GdBiTaV₅O₁₈ [P1] / ML-r²SCAN shifted to the HSE06 gap / coefficient of direct absorption for 589 nm light 0.0 per μm
Ba₄Sr₂Y₃P₃O₁₈ [P1] / ML-r²SCAN shifted to the HSE06 gap / coefficient of direct absorption for 589 nm light 0.0 per μm
sodium metaniobate (NaNbO₃) [Cmcm] / ML-r²SCAN shifted to the HSE06 gap / coefficient of direct absorption for 589 nm light 0.0 per μm
Cd₃H₁₀Br₃NO₃Pb [C2] / ML-r²SCAN+rVV10 shifted to the HSE06 gap / coefficient of direct absorption for 589 nm light 0.0 per μm
C₁₇H₁₉MnO₂ [P1̄] / ML-r²SCAN+rVV10 shifted to the HSE06 gap / coefficient of direct absorption for 589 nm light 0.0 per μm
LiNaPtF₆ [P3̄1c] / ML-r²SCAN shifted to the HSE06 gap / coefficient of direct absorption for 589 nm light 0.0 per μm
Ni₂BiO₂(BO₃) [Pbam] / ML-r²SCAN+U shifted to the HSE06 gap / coefficient of direct absorption for 589 nm light 0.0 per μm
AgAlBr2Cl2 [P1] / ML-r²SCAN+rVV10 shifted to the HSE06 gap / coefficient of direct absorption for 589 nm light 0.0 per μm
Be2PtO4 [R-3] / ML-r²SCAN shifted to the HSE06 gap / coefficient of direct absorption for 589 nm light 0.0 per μm
Na₂Mg₂TeMo₄O₁₄ [Pmmn] / ML-r²SCAN shifted to the HSE06 gap / coefficient of direct absorption for 589 nm light 0.0 per μm
Na₃SiS₃ [P2₁/c] / ML-r²SCAN shifted to the HSE06 gap / coefficient of direct absorption for 589 nm light 0.0 per μm
OsSiAs [Pmn2₁] / ML-r²SCAN shifted to the HSE06 gap / coefficient of direct absorption for 589 nm light 14.1 per μm
ScTi₂₄Ni₂O₅₂ [I4̄2m] / ML-r²SCAN+U shifted to the HSE06 gap / coefficient of direct absorption for 589 nm light 0.7 per μm
SrB₂Se₄ [Cc] / ML-r²SCAN shifted to the HSE06 gap / coefficient of direct absorption for 589 nm light 0.0 per μm
MgSc₂SnSe₆ [R3] / ML-r²SCAN shifted to the HSE06 gap / coefficient of direct absorption for 589 nm light 13.3 per μm
TlCeFeS₄ [P1̄] / ML-r²SCAN+rVV10 shifted to the HSE06 gap / coefficient of direct absorption for 589 nm light 15.8 per μm
Li₂CoGeSe₄ [Pc] / ML-r²SCAN shifted to the HSE06 gap / coefficient of direct absorption for 589 nm light 0.0 per μm
Cu₂MgS₃ [Cc] / ML-r²SCAN shifted to the HSE06 gap / coefficient of direct absorption for 589 nm light 25.7 per μm
Li₂LaBiTe₄ [P2/m] / ML-r²SCAN+rVV10 shifted to the HSE06 gap / coefficient of direct absorption for 589 nm light 1.5 per μm
Ca₂NbVO₇ [Fmm2] / ML-r²SCAN shifted to the HSE06 gap / coefficient of direct absorption for 589 nm light 0.0 per μm
TlZrAsS₄ [Pna2₁] / ML-r²SCAN+rVV10 shifted to the HSE06 gap / coefficient of direct absorption for 589 nm light 0.2 per μm
Ba₂PaO₃N [Immm] / ML-r²SCAN shifted to the HSE06 gap / coefficient of direct absorption for 589 nm light 0.0 per μm
La₂TaSbO₈ [P2/c] / ML-r²SCAN shifted to the HSE06 gap / coefficient of direct absorption for 589 nm light 0.0 per μm
K3WOS3F [Pca21] / ML-r²SCAN+rVV10 shifted to the HSE06 gap / coefficient of direct absorption for 589 nm light 0.0 per μm